Estimated by a model fitted to DFT

perovskite GdGaO3(100) deposited on cubic GeTe(110); estimated r2SCAN+rVV10; W_sep 0.51 J/m^2
tetragonal Sn(100) deposited on rock-salt KF(100); estimated r2SCAN+rVV10 (remark: this method failed a lab check: work of separation); W_sep 0.21 J/m^2